| Compound | Symmetry | Functional | Remark | Result |
|---|---|---|---|---|
| amorphous Si65La20Sr15 oxide | - | ML-r²SCAN | a learned potential made the glass | estimated gap with tail states 4.49 eV |
| Y2Sr2Ag15 | R-3m | ML-r²SCAN | - | formation energy -0.17 eV/atom |
| ZrSnTe3 | Pnma | ML-r²SCAN+rVV10 | - | shear modulus 13.0 GPa |
| P63/mmc K3P(0001) on P42/mnm TiO2(110) | - | ML-r²SCAN+rVV10 with HSE06 band edges | - | valence offset (film less substrate) 2.66 eV |
| Rb7NbAs4 | Pmn2_1 | ML-r²SCAN+rVV10 | - | hole mass 4.5 m_e |
| gallium(II) sulfide monolayer contacted by zirconium carbide (100) | - | ML-r²SCAN+rVV10 with HSE06 band edges | this method failed a lab check | electron barrier 0.35 eV |
| R-3m GeSb2Te4(0001) on Pnma CoB(110) | - | ML-r²SCAN+rVV10 | this method failed a lab check | work of separation 1.47 J/m² |
| Ta-doped W at 550 K | - | ML-r²SCAN | - | free energy of segregation to grain boundaries -0.22 eV |
| palladium(111)/Si-ended titanium silicon carbide (0001) (312 MAX type) | - | ML-r²SCAN+rVV10 | this method failed a lab check | work of separation 4.52 J/m² |
| Sm2S2(CS3) | Cmcm | ML-r²SCAN | - | hole mass 0.79 m_e |
| Os2TiSn | Fm-3m | ML-r²SCAN | - | resistivity at 300 K 24.5 μΩ cm |
| R3c bismuth ferrite (11-20)/P2_1/m zirconium trisulfide (001) junction | - | ML-r²SCAN+rVV10 with HSE06 band edges | - | valence offset (film less substrate) -0.33 eV |